HgF2 (100) (Fm-3m)/BaTiO3 (100) (P4mm), lattice match 2 by ML-r2SCAN+rVV10 with HSE06 band edges → valence band offset ΔEv (positive if lower in BaTiO3) -0.9 eV
Pm-3m Ca3SnO(110) on P2/c MgWO4(110) by ML-r2SCAN+rVV10 with HSE06 band edges → valence band offset ΔEv (positive if lower in MgWO4) 5.0 eV
Ca4Al6O13 (100) (I-43m)/LiF (100) (Fm-3m) by ML-r2SCAN+rVV10 with HSE06 band edges → valence band offset ΔEv (positive if lower in LiF) 2.6 eV
I-42m Cu2CdGeTe4(001) on P-3m1 Ge2Sb2Te5(0001) by ML-r2SCAN+rVV10 with HSE06 band edges → valence band offset ΔEv (positive if lower in Ge2Sb2Te5) 0.1 eV